ML estimates for possibly hypothetical materials

an ML model of a learned potential gives amorphous Ge25Si24S51 a density ρ of 2.38 g/cm³. an ML model of a learned potential predicts that amorphous La57Si36Ti7 oxynitride with 10% N has a density ρ of 5.02 g/cm³.